Within ML-r2SCAN meta-GGA, Be1 Cr1 Nd3 O7 (No. 173) is found to have a vibrational free energy F_vib at T = 50 K of 67.5 meV per atom.
Cl4 Mg3 Mn1 O6 V3 (No. 8) was studied in ML-r2SCAN+U, where its vibrational free energy F_vib at T = 50 K equals 56.5 meV per atom.
Within ML-r2SCAN meta-GGA, H7 O9 P3 Rb2 (No. 14) is found to have a vibrational free energy F_vib at T = 50 K of 147.5 meV per atom.
Within ML-r2SCAN meta-GGA, Mn1 Ni1 (No. 194) is found to have a vibrational free energy F_vib at T = 50 K of 37.1 meV per atom.